Estimated by a model fitted to DFT

cubic TiRu(110)/hexagonal PdTe(0001) junction / ML-r2SCAN+rVV10 / work of separation W_sep: 3.26 J/m^2
orthorhombic YGe(001)/cubic LiTl(110) junction / ML-r2SCAN+rVV10 / work of separation W_sep: 1.34 J/m^2
orthorhombic K2Se3(010)/rhombohedral BaSnF6(01-12) junction / ML-r2SCAN+rVV10 / work of separation W_sep: 0.53 J/m^2
Fm-3m DyH2(111) on Fm-3m Pd(111) / ML-r2SCAN+rVV10 / work of separation W_sep: 3.36 J/m^2
I4/mcm Nb5Ge3(110) on Cmcm HfGe2(010) / ML-r2SCAN+rVV10 / work of separation W_sep: 3.38 J/m^2
orthorhombic BaAg2(011)/tetragonal HfSiS(001) junction / ML-r2SCAN+rVV10 / work of separation W_sep: 0.81 J/m^2
cubic SrTiO3(100)/cubic HgF2(100) junction / ML-r2SCAN+rVV10 / work of separation W_sep: 1.63 J/m^2
Pm-3m HfRu(111) on P-6m2 WN(0001) / ML-r2SCAN+rVV10 / work of separation W_sep: 5.91 J/m^2
tetragonal Cs2HgO2(001)/cubic ZnSe2(100) junction / ML-r2SCAN+rVV10 / work of separation W_sep: 0.27 J/m^2
Sr(001)/Ga2O3(0001) (corundum structure) interface / ML-r2SCAN+rVV10 (remark: this method failed a lab check: a work of adhesion's change between two substrates) / work of separation W_sep: 2.41 J/m^2
orthorhombic YSi(111)/tetragonal Hf3Si2(100) junction / ML-r2SCAN+rVV10 / work of separation W_sep: 2.45 J/m^2
Au(111)/TiO2-terminated BaTiO3(001) (cubic perovskite type) interface / ML-r2SCAN+rVV10 (remark: this method failed a lab check: a work of adhesion's change between two substrates) / work of separation W_sep: 0.85 J/m^2